Estimates for ideal, clean interfaces

With surrogate r²SCAN+rVV10, we obtain for cubic ZrC(100) deposited on tetragonal Ca4Sb2O(001) (remark: this method failed a lab check: work of separation) a work of separation of 0.84 J/m². Calculations on Cu3Au(111) bonded to LiGaO2(100) (β-NaFeO2 structure) with surrogate r²SCAN+rVV10 (remark: this method failed a lab check: a work of adhesion's change between two substrates) yield a work of separation of 1.55 J/m². With surrogate r²SCAN+rVV10, we obtain for rock-salt TbTe(100) deposited on orthorhombic PdSi(101) a work of separation of 1.57 J/m². Calculations on brownmillerite Ba2In2O5(100) deposited on tetragonal RbN3(001) with surrogate r²SCAN+rVV10 yield a work of separation of 1.32 J/m².